Q: What does ML-HSE06 hybrid DFT give for khibinskite (K2ZrSi2O7)?
A: The normal-incidence reflectivity from ε∞ is 0.0630.

Task: estimate the ML-HSE06 hybrid DFT result for ScAlInBN8 in Cm.
Answer: normal-incidence reflectivity from ε∞ 0.118

Q: What does ML-HSE06 hybrid DFT give for Pa2OF8 in C2/m?
A: The normal-incidence reflectivity from ε∞ is 0.0562.

Q: What does ML-HSE06 hybrid DFT give for GaTaO4 in Pnc2?
A: The normal-incidence reflectivity from ε∞ is 0.124.

Q: What does ML-r2SCAN meta-GGA give for La9Ta2CuCl6O17 in P1?
A: The normal-incidence reflectivity from ε∞ is 0.132.

Task: estimate the ML-HSE06 hybrid DFT result for KDyO2 in R-3m.
Answer: normal-incidence reflectivity from ε∞ 0.082

Task: estimate the ML-HSE06 hybrid DFT result for PbSnS2 in R-3m.
Answer: normal-incidence reflectivity from ε∞ 0.352

Q: What does ML-r2SCAN meta-GGA give for Sr7ScTi3Pb2O18 in P-1?
A: The normal-incidence reflectivity from ε∞ is 0.160.